Surrogate-model predictions

| compound | case | theory | remark | +1/0 ionization level above the VBM [eV] |
|---|---|---|---|---|
| Si-I | Cl_i-Na_i complex | estimated HSE06 | shallow levels aren't counted | 0.86 |